Neural-network predictions for possibly hypothetical materials (not first-principles results)

HfTiAg2Ge4 (P4mm) by ML-DFT-r2SCAN -> ħω_p 4.19 eV
amorphous Zn<sub>0.63</sub>In<sub>0.19</sub>Si<sub>0.18</sub>O<sub>1.275</sub> by ML-r2SCAN+rVV10 (remark: a learned potential made the glass) -> formation energy relative to the pure elements -1.93 eV/atom
GaSb(001) covered by Hf<sub>2</sub>Ga by ML-DFT-r2SCAN -> interfacial energy 0.57 J/m^2
K<sub>3</sub>AsSe<sub>2</sub>S<sub>2</sub> (Pnma), (310)-oriented surface by ML-DFT-r2SCAN -> surface energy σ 0.23 J/m^2
Al<sub>31</sub>NiO<sub>48</sub> (P1), O vacancy diffusion, ion charge: -2, path: the easiest by ML-r2SCAN on a learned potential's paths -> activation energy for migration 1.59 eV
NbLiS<sub>2</sub> (P6<sub>3</sub>/mmc) by ML-DFT-r2SCAN -> electronic dielectric permittivity ε<sub>el</sub> (r2SCAN meta-GGA) 11.7
Te (C2/m), dilute La impurity by ML-r2SCAN+rVV10 -> enthalpy of dissolution of the solute from its elemental form -3.36 eV
amorphous C–H (68 at.% C and 32 at.% H, mass density 1.947 g cm⁻³) by ML-r2SCAN+rVV10 (remark: a learned potential made the glass) -> formation energy relative to the pure elements 0.24 eV/atom